1. cubic Ti$_{4}$AlGa$_{18}$CoMo$_{3}$Rh [No. 216]: ML-DFT-r2SCAN dip reflectance 49.7 %
2. orthorhombic Ti$_{3}$Al$_{2}$Ge$_{3}$Ru$_{3}$Au$_{2}$ [No. 62]: ML-DFT-r2SCAN vibrational Helmholtz free energy at 50 K 35.1 meV atom⁻¹
3. Rh2MnIn3 [Imma]: ML-DFT-r2SCAN Curie–Weiss temperature -79 K
4. tetragonal Ti$_{8}$Pt$_{3}$Ag [No. 123]: ML-DFT-r2SCAN (remark: probably metallic, and in good metals electrons carry most of the heat) lower limit of lattice thermal conductivity 0.93 W m-1 K-1
5. hexagonal Ge$_{2}$HfSb [No. 194]: ML-DFT-r2SCAN formation energy with SOC -0.28 eV atom⁻¹
6. triclinic Li$_{2}$Ca$_{4}$La$_{4}$Mo$_{2}$O$_{17}$ [No. 2]: ML-r2SCAN + SOC valence-band spin-splitting coefficient α 0.0000 eV Å
7. monoclinic SrMn$_{2}$F$_{8}$ [No. 5]: ML-r2SCAN+U saturation magnetisation μ_0M_s 0.610 T
8. trigonal YTiNbO$_{6}$ [No. 163]: ML-r2SCAN shifted to the HSE06 gap refractive index at 589 nm (E ⊥ c) 2.24